Values estimated by a neural network for possibly hypothetical materials (not calculations)

Pt2BiSe7F24 (R3m), (01-12) surface; ML-r²SCAN+rVV10; surface energy 0.21 J/m²
LaYCdGeO6 (P21); ML-HSE06 hybrid DFT; estimated band gap 4.60 eV
BiCu3S3(001) surface (P212121); ML-r2SCAN meta-GGA; surface energy 0.29 J/m²
V3CrAl(001) surface (C2/m); ML-r2SCAN meta-GGA; work function 4.26 eV
C9H9NO2 (P-1); ML-r2SCAN meta-GGA; electronic permittivity 2.97
B4NiO7 (C2/c); ML-r2SCAN meta-GGA; electron effective mass 20.8 electron masses
junction between Al0.5625Ga0.4375As and Al0.5Ga0.5As0.8125P0.1875 on a (001) GaAs substrate; ML-HSE06 + SOC (remark: this method failed a lab check); electron barrier from the first layer into the second -0.07 eV
a-Nb0.8Ta0.2O2.5–InGaAs2 interface; ML-r²SCAN with hybrid band edges (remark: a learned potential made the glass; this method failed a lab check); electron barrier 1.47 eV
In0.375Al0.5625Ga0.0625N/In0.125Al0.75Ga0.125N on GaN(0001); ML-HSE06 + SOC (remark: this method failed a lab check); hole barrier from the first layer into the second 0.46 eV
molybdenum(110)–cubic perovskite-structured potassium tantalate (110) interface; ML-r²SCAN+rVV10 (remark: this method failed a lab check); work of separation 1.71 J/m²
a-Si0.81Ta0.19Ox; ML-r²SCAN+rVV10 (remark: a learned potential made the glass); density 3.25 g/cm³
a-La0.67Al0.2Sr0.13O1.43; ML-r2SCAN meta-GGA (remark: a learned potential made the glass); static dielectric constant 21.5